# Predictions of a model fitted to DFT for possibly hypothetical materials (not calculations)

We ran ML-DFT-r2SCAN on a crystalline Nb3Au electrode on ZrO2 (remark: a learned potential made the glass; this method failed a lab check) and found that its metal gate effective work function is 3.78 eV.
We ran ML-DFT-r2SCAN on HfBiSbO6 in No. 163 and found that its incompressibility is 145 GPa.
We ran ML-DD-RSH-CAM on a V_{As} center in Rb2FrAs in No. 225 (remark: further charges may be stable) and found that its (0/+1) charge transition level above the VBM is 1.49 eV.
We ran ML-DFT-r2SCAN on NaAlS2O8 in No. 164 and found that its electron effective mass m* is 0.56 m0.
We ran ML-DFT-r2SCAN on a V_{O}[0] center in PbScGa5HfB8O24 in No. 146 (oxygen chemical potential at its upper limit) and found that its defect formation enthalpy ΔHf is 5.80 eV.
We ran ML-DFT-r2SCAN on MgBaK2Sb2 in No. 26 and found that its mean linear CTE at 300 K is 20.2 ppm/°C.
We ran ML-r2SCAN+rVV10 on SiNi2Mo3O13 in No. 59 (remark: without LO-TO splitting) and found that its maximum zone-center phonon frequency (no LO-TO splitting) is 1061 cm⁻¹.
We ran ML-DFT-r2SCAN on the (11-20) surface of In2Rh3Y in No. 164 and found that its workfunction is 4.12 eV.